Surrogate-model predictions

- P-6m2 GaSe(0001) on F-43m GaN(111)A: ML-r²SCAN+rVV10 ideal work of separation 0.56 J/m^2
- SrSnO3(001) (Pnma)/GaN(110) (F-43m): ML-r²SCAN+rVV10 ideal work of separation 2.27 J/m^2
- Pb(111)/Y-terminated YB2(0001) stack: ML-r²SCAN+rVV10 (remark: this method has passed no lab check, and failed one on pairs that react) ideal work of separation 1.77 J/m^2
- Pmmn CuTe(001) on R-3m NaRhO2(0001): ML-r²SCAN+rVV10 (remark: this method failed a lab check: work of separation) ideal work of separation 0.64 J/m^2